* CrLiTe2O8 [C2/c]: ML-r2SCAN+U separation between the lowest conduction band and the next one of the same spin 0.71 eV